Estimates, from a fitted model

For each compound: ML-estimated energy gap [electron volts]; ML-estimated mean atomic volume [Å³]; ML-estimated shear modulus [GPa]
Na2SrSnTe4 = 1.34 33.0 10
LiTaSe2O7 = 4.41 13.41 33
FeB25O39 = 3.49 9.78 46
Na2MnO2 = 2.74 12.98 36
AsPbNO2 = 2.61 15.59 29
Cs0.8Rb0.2Tl0.9Cl3 = 2.56 33.3 7.0
Ba2MnH2(SeO)2 = 2.35 19.48 21
BiCuOS0.61Se0.39 = 0.94 16.69 36